formula & symmetry & theory & result \\
\hline
Ag2 In3 Pt1 Y3 & P-62m & ML-r2SCAN & formation energy from the elements -0.70 eV/atom \\
cubic SrTiO$_3$ (100)/cubic PbTe (100) interface & - & ML-r²SCAN+rVV10 with HSE06 band edges & valence band discontinuity ΔE$_v$ (positive if higher in the film) -2.50 eV \\